Output of a DFT surrogate for materials that may not exist.

ML-DFT (r2SCAN) run on orthorhombic Na₇C₈S₃ (No. 25) finished: r2SCAN plasma frequency = 2.65 eV
an ML model of the bands' velocities (r²SCAN, with PBEsol's spin-orbit correction) run on orthorhombic Sr₃Ni₄Zn₄ (No. 71) finished: r2SCAN plasma frequency = 3.46 eV
ML-DFT (r2SCAN) run on tetragonal MgTi₄Ir₅ (No. 123) finished: Drude plasma frequency = 4.38 eV
ML-DFT (r2SCAN) run on rhombohedral CaMn₄Fe₂As₄P₂ (No. 146) finished: Drude plasma frequency = 1.30 eV
ML-DFT (r2SCAN) run on orthorhombic Ca₃MgAu₃ (No. 63) finished: Drude plasma frequency = 3.77 eV
ML-DFT (r2SCAN) run on MnNiIrAl (F-43m) finished: Drude plasma frequency = 5.04 eV
ML-DFT (r2SCAN) run on monoclinic Mn₁₂NbSi₃ (No. 12) finished: Drude plasma frequency = 2.05 eV
ML-r²SCAN+rVV10 run on tetragonal Dy₄Bi₃Te (No. 139) finished: Drude plasma frequency = 3.48 eV
ML-DFT (r2SCAN) run on tetragonal Ru₄Rh (No. 87) finished: r2SCAN plasma frequency = 7.58 eV
ML-r²SCAN+rVV10, from the Fermi surface run on tetragonal Hf₂Sc₃Ge₁₀As₂₅Pt₅ (No. 99) finished: ⟨ω_p⟩ = 2.47 eV
ML-DFT (r2SCAN) run on orthorhombic InMoW₁₄ (No. 65) finished: Drude plasma frequency = 4.98 eV
ML-r²SCAN, from the Fermi surface run on tetragonal Fe₅Te₄ (No. 87) finished: ⟨ω_p⟩ = 2.05 eV